We used a machine-learned model to estimate what the named method would give for every value below; these are not calculations or measurements. Some random noise has been added.

With the surrogate HSE functional, the binding energy (positive if they attract) (between neutral defects) for a complex of interstitial Cl and interstitial Zr (Cl_i–Zr_i) in h-boron nitride (#194) works out to 4.5 eV.
Note that the surrogate HSE pair binding energy (energy of the isolated neutral defects minus that of the neutral pair) for an added hafnium atom on top of the layer adjacent to an empty W lattice site in monolayer WSe2 is 6.2 eV.
For the binding energy (positive if they attract) (between neutral defects) for the hafnium-sodium pair (Hf_i–Na_i) in θ-Al2O3, the surrogate HSE value is 0.13 eV.
In the surrogate HSE description of the (Te_O–Ge_La) defect complex in A-La2O3, the binding energy (positive if they attract) (between neutral defects) is 1.3 eV.
The surrogate HSE complex binding energy (positive = bound) for neutral pair from neutral constituents for the H_{i}–P_{O} center in quartz (silica) (P3_221) is 4.68 eV.
Entry for Bi on N's site next to W on Ga's site in wurtzite GaN (P63mc): surrogate HSE binding energy (positive if they attract) (between neutral defects) = 0.93 eV.
We consider the (As_N + Sn_B) complex in cubic BN (F-43m), for which the surrogate HSE E_bind (> 0 is attractive) for neutral pair from neutral constituents is -1.41 eV.
Using surrogate HSE, we find that the complex binding energy (energy cost of separating the pair) for neutral defects for a H dopant on a Se site complexed with a C interstitial in zinc blende SeZn (F-43m, cubic) is 3.46 eV.
